# Approximate values from a learned model for known or invented materials

Compound & Symmetry & Method & 13 component of the elastic stiffness tensor in Voigt notation [GPa] \\
\hline
KTi3S3 & P63/m, no. 176 & ML-r2SCAN meta-GGA & 26 \\
Sr3Si4 & Immm, no. 71 & ML-r2SCAN meta-GGA & 29 \\
Mn4FeGe3N8 & P-4, no. 81 & ML-r2SCAN meta-GGA & 127 \\
HgAg2HfF8 & Pmmm, no. 47 & ML-r2SCAN meta-GGA & 62 \\
Ag2Pb3S4 & C2/m & ML-r2SCAN+rVV10 & 30 \\
ScVPt2 & P4/mmm & ML-r2SCAN meta-GGA & 130 \\
Mn2Pd6ZnGa & R-3m, no. 166 & ML-r2SCAN meta-GGA & 101 \\
Mg6N2Te3 & I4/mmm, no. 139 & ML-r2SCAN+rVV10 & 32 \\
Mg2Ni3Si5 & Ibam, no. 72 & ML-r2SCAN meta-GGA & 96 \\
Sr(VO)2(AsO4)2 & Cc & ML-r2SCAN+U and HSE06 & 61 \\
CaTiF6 & P-1, no. 2 & ML-r2SCAN meta-GGA & 10 \\
YCl3 & P63/m & ML-r2SCAN+rVV10 & 22 \\
Ca2Pt3PdSi4 & P-4m2 & ML-r2SCAN meta-GGA & 120 \\
BaErCu9Ge3Au2 & P3m1, no. 156 & ML-r2SCAN meta-GGA & 63 \\
ordered Ca3Mg1.5Cd0.5P4 & R-3m, no. 166 & ML-r2SCAN meta-GGA & 30 \\
TlGa2Ni2MoO12 & P-1, no. 2 & ML-r2SCAN+U & 82 \\